Estimated by a model fitted to DFT

crystal & method & work of separation [J/m²] \\
\hline
L21 Co$_2$FeAl(111)/tetragonal NbP(001) interface & ML-predicted r²SCAN+rVV10 & 4.74 \\
cubic ScPt(110)/cubic PdCu$_3$(110) interface & ML-predicted r²SCAN+rVV10 & 3.2 \\